Estimated by a model fitted to DFT

P63/mmc Os(10-10) on Pnma CoB(001) by ML-estimated r2SCAN+rVV10 => W_sep 5.14 J m⁻²
P4/mmm TaRu(110) on C2/m As2Te3(001) by ML-estimated r2SCAN+rVV10 (remark: this method failed a lab check: work of separation) => W_sep 2.75 J m⁻²
cubic Nb (110) deposited on cubic SrPd2 (100) by ML-estimated r2SCAN+rVV10 => W_sep 3.19 J m⁻²
hexagonal HfB2 (0001) deposited on cubic Li (111) by ML-estimated r2SCAN+rVV10 => W_sep 3.62 J m⁻²
cubic YH2 (111) deposited on tetragonal NbIr (101) by ML-estimated r2SCAN+rVV10 => W_sep 2.57 J m⁻²
Pnnm FeP2(001) on R-3c Fe2O3(01-12) by ML-estimated r2SCAN+rVV10 => W_sep 1.93 J m⁻²
cubic PdCu3 (110) deposited on tetragonal In (001) by ML-estimated r2SCAN+rVV10 => W_sep 2.74 J m⁻²
orthorhombic TaB (010) deposited on tetragonal Ag2BaGeS4 (110) by ML-estimated r2SCAN+rVV10 (remark: this method failed a lab check: work of separation) => W_sep 2.36 J m⁻²
Cmcm Pd3S(001) on P-31m Ta2N(10-10) by ML-estimated r2SCAN+rVV10 => W_sep 3.55 J m⁻²
cubic TaN (100) deposited on cubic GaN (100) by ML-estimated r2SCAN+rVV10 (remark: this method failed a lab check: work of separation) => W_sep 4.46 J m⁻²
hexagonal CaP (10-10) deposited on cubic ZnSe (110) by ML-estimated r2SCAN+rVV10 => W_sep 0.98 J m⁻²
Pbam Bi2Al4O9(100) on P42/mnm CoF2(100) by ML-estimated r2SCAN+rVV10 => W_sep 0.4 J m⁻²
cubic Rh (100) deposited on cubic Ag (100) by ML-estimated r2SCAN+rVV10 => W_sep 3.05 J m⁻²
Ba(110) on ZnTiO3(0001) (ilmenite structure) by ML-estimated r2SCAN+rVV10 (remark: this method failed a lab check: a work of adhesion's change between two substrates) => W_sep 1.76 J m⁻²
orthorhombic KCuO2 (110) deposited on rhombohedral RbErO2 (10-14) by ML-estimated r2SCAN+rVV10 => W_sep 0.62 J m⁻²
P4/mmm MnAl(001) on Pnma BaH2(001) by ML-estimated r2SCAN+rVV10 (remark: this method failed a lab check: work of separation) => W_sep 1.33 J m⁻²